Estimates for ideal, clean interfaces

[ML-estimated r2SCAN+rVV10] Fm-3m Th(110) on P42/n Nb3Si(100): ideal work of separation = 3.17 J/m²
[ML-estimated r2SCAN+rVV10] Pnma Pt2Ge3(100) on Pbam Y4C5(100): ideal work of separation = 2.06 J/m²
[ML-estimated r2SCAN+rVV10] orthorhombic zinc chloride (010)/tetragonal zirconium silicate (110): ideal work of separation = 0.72 J/m²
[ML-estimated r2SCAN+rVV10] monoclinic tantalum diantimonide (201̄)/cubic BaMoO₃(100): ideal work of separation = 1.15 J/m²